Ru₂MnSi (No. 131), (001)-oriented surface
functional: ML-RPBE
adsorption energy of S by RPBE: -1.95 eV